Estimated by a model fitted to DFT

Task: estimate the ML-estimated r²SCAN+rVV10 result for TaSi2(10-11) grown on IrF3(01-12) (remark: this method failed a lab check: work of separation).
Answer: work of separation 2.3 J/m²

Task: estimate the ML-estimated r²SCAN+rVV10 result for PdSi(011) grown on RuAl(111).
Answer: work of separation 5 J/m²

Task: estimate the ML-estimated r²SCAN+rVV10 result for P-31c Ti3O(0001) on Cmcm YGe(010).
Answer: work of separation 3.2 J/m²

Q: What does ML-estimated r²SCAN+rVV10 give for MoP(10-10) grown on Yb(111)?
A: The work of separation is 3.1 J/m².

Task: estimate the ML-estimated r²SCAN+rVV10 result for Mo(110) grown on YAg(110).
Answer: work of separation 3.2 J/m²

Task: estimate the ML-estimated r²SCAN+rVV10 result for Ag(110) grown on Mo3Ga(100).
Answer: work of separation 2.9 J/m²

Q: What does ML-estimated r²SCAN+rVV10 give for tetragonal MoO2(100) grown on Mg2Sn(110) (remark: this method failed a lab check: work of separation)?
A: The work of separation is 1.7 J/m².

Q: What does ML-estimated r²SCAN+rVV10 give for hexagonal La(0001) grown on hexagonal ZnS(10-10) (remark: this method failed a lab check: work of separation)?
A: The work of separation is 1.9 J/m².

Q: What does ML-estimated r²SCAN+rVV10 give for ScSe(100) grown on PbTi3O7(001) (remark: this method failed a lab check: work of separation)?
A: The work of separation is 1.4 J/m².

Task: estimate the ML-estimated r²SCAN+rVV10 result for Pt3Si(11-1) grown on InBO3(10-11) (remark: this method failed a lab check: work of separation).
Answer: work of separation 1.1 J/m²

Task: estimate the ML-estimated r²SCAN+rVV10 result for Sr(001) on Nb2O5(100) (B-type pentoxide structure) (remark: this method failed a lab check: a work of adhesion's change between two substrates).
Answer: work of separation 1.9 J/m²

Task: estimate the ML-estimated r²SCAN+rVV10 result for YbPd(110) grown on Ba2ZnAs2(010) (remark: this method failed a lab check: work of separation).
Answer: work of separation 1 J/m²

Task: estimate the ML-estimated r²SCAN+rVV10 result for ScRh3(111) grown on Ni(100).
Answer: work of separation 4.3 J/m²

Task: estimate the ML-estimated r²SCAN+rVV10 result for the B-terminated rhenium diboride-type ReB2(0001)/Co(0001) interface (remark: this method has passed no lab check, and failed one on pairs that react).
Answer: work of separation 4.1 J/m²

Task: estimate the ML-estimated r²SCAN+rVV10 result for Hf(10-10) grown on Rb2ZnCl4(011) (remark: this method failed a lab check: work of separation).
Answer: work of separation 0.9 J/m²

Q: What does ML-estimated r²SCAN+rVV10 give for I4/mmm WSi2(001) on P4/mmm BaNb7O9(001)?
A: The work of separation is 1.5 J/m².

Task: estimate the ML-estimated r²SCAN+rVV10 result for Ca4Bi2O(001) grown on Tl2PtCl6(100).
Answer: work of separation 0.5 J/m²

Q: What does ML-estimated r²SCAN+rVV10 give for LaMg2(110) grown on FeSi(110) (remark: this method failed a lab check: work of separation)?
A: The work of separation is 3 J/m².

Task: estimate the ML-estimated r²SCAN+rVV10 result for Th(110) grown on CrSb(0001).
Answer: work of separation 2.6 J/m²

Task: estimate the ML-estimated r²SCAN+rVV10 result for I41/amd YSi2(103) on P-6m2 ZrTe(11-20).
Answer: work of separation 1.6 J/m²

Task: estimate the ML-estimated r²SCAN+rVV10 result for I-42d CuAlTe2(001) on P4/nmm PrOI(001).
Answer: work of separation 0.2 J/m²

Q: What does ML-estimated r²SCAN+rVV10 give for the monazite-type LaPO4(010)/Ce(111) interface (remark: this method failed a lab check: a work of adhesion's change between two substrates)?
A: The work of separation is 1 J/m².

Task: estimate the ML-estimated r²SCAN+rVV10 result for SrTl(100) grown on V2GaC(0001).
Answer: work of separation 2.7 J/m²

Task: estimate the ML-estimated r²SCAN+rVV10 result for the tugarinovite-type WO2(111)/AgMg(110) interface (remark: this method has passed no lab check, and failed one on pairs that react).
Answer: work of separation 1.5 J/m²

Q: What does ML-estimated r²SCAN+rVV10 give for YMg(100) grown on Cu3VSe4(100) (remark: this method failed a lab check: work of separation)?
A: The work of separation is 2.3 J/m².

Task: estimate the ML-estimated r²SCAN+rVV10 result for Na(100) grown on Cu3Sn(021).
Answer: work of separation 1.3 J/m²

Task: estimate the ML-estimated r²SCAN+rVV10 result for P63/mmc Hf2S(0001) on C2/c BiVO4(11-1) (remark: this method failed a lab check: work of separation).
Answer: work of separation 3.5 J/m²

Task: estimate the ML-estimated r²SCAN+rVV10 result for Zr(0001) grown on Cu2ZnSnSe4(100) (remark: this method failed a lab check: work of separation).
Answer: work of separation 3 J/m²

Task: estimate the ML-estimated r²SCAN+rVV10 result for cubic La(110) grown on BaAg5(0001).
Answer: work of separation 2.1 J/m²

Q: What does ML-estimated r²SCAN+rVV10 give for Pm-3m ScPt3(111) on Fd-3m Ge(110) (remark: this method failed a lab check: work of separation)?
A: The work of separation is 2.9 J/m².

Q: What does ML-estimated r²SCAN+rVV10 give for the Re-terminated rhenium diboride-type ReB2(0001)/Ta(110) interface (remark: this method has passed no lab check, and failed one on pairs that react)?
A: The work of separation is 5.9 J/m².

Q: What does ML-estimated r²SCAN+rVV10 give for FeNi(101) grown on Rb2Te(110) (remark: this method failed a lab check: work of separation)?
A: The work of separation is 0.8 J/m².